Estimates, from a fitted model

# ML-estimated lattice constant c [Å]; ML-estimated formation energy [eV atom⁻¹]
Co4CCl6O (No. 160): 11.44 -0.87
Au2SrGe (No. 166): 13.86 -0.57
W7Nb2 (No. 164): 5.66 -0.07
NiBa2O3F (No. 139): 16.50 -2.58
ScKCl3 (No. 194): 10.76 -2.25
R3m Ca0.995Ti0.005Te: 10.25 -1.89
P-3c1 Rb2ZrGe3O9: 10.15 -2.41
EuGa0.3Al0.7Ge (No. 187): 7.86 -0.68